NiAg5 [P4/mmm]
functional: ML-r2SCAN
formation energy with spin-orbit coupling: 0.10 eV/atom

monoclinic Ag2UZr2Se6 [C2/m]
functional: ML-r2SCAN
formation energy with spin-orbit coupling: -1.17 eV/atom